Estimated by a model fitted to DFT

* beta-gallium oxide, complex formed by substitutional antimony on the gallium site and substitutional beryllium on the gallium site: ML-predicted hybrid DFT (HSE06) binding energy (positive if they attract) (Be_Ga(0) + Sb_Ga(+2) → Be_Ga–Sb_Ga(+2)) 0.25 eV
* 2H-tungsten diselenide, complex formed by substitutional chlorine on the selenium site and substitutional carbon on the selenium site: ML-predicted hybrid DFT (HSE06) binding energy (positive if they attract) (C_Se(0) + Cl_Se(+1) → C_Se–Cl_Se(+1)) 0.15 eV